Au(100) (Fm3̄m)/MoTe₂(0001) (P6₃/mmc) stack, coincidence cell 2
functional: ML-r2SCAN+rVV10
remark: this method failed a lab check
ideal work of separation (W_sep): 0.87 J m-2

I-42d CuInTe2(110) on P212121 BaGeO3(001)
functional: ML-r2SCAN+rVV10
remark: this method failed a lab check
ideal work of separation (W_sep): 0.46 J m-2